Values estimated by a neural network.

We ran ML-r2SCAN+rVV10 on CdGeO2 (P3m1) and found that its bulk elastic modulus is 60 GPa.